According to ML-r²SCAN, the orthorhombic AgSr2Ba(023) surface (Cmcm) has an adsorption energy of H by r2SCAN of -0.75 eV.
According to ML-r²SCAN, YPbF7 (P21) has a predicted band gap of 3.57 eV.